Cs2NaAgF6 in Fm-3m, (100) surface / ML-DFT-r2SCAN / IP: 6.15 eV
AgF in P6_3mc, #186, (10-10)-oriented surface / ML-DFT-r2SCAN / IP: 6.17 eV